W4B7N7S8 (space group P-6), Nb on W's site
functional: ML-DD-RSH-CAM
remark: further charges may be stable
transition level above valence band (+1/0): 0.01 eV

Cs2NaScF6 (space group Fm-3m), O on F's site
functional: ML-HSE
remark: further charges may be stable
transition level above valence band (+1/0): 1.83 eV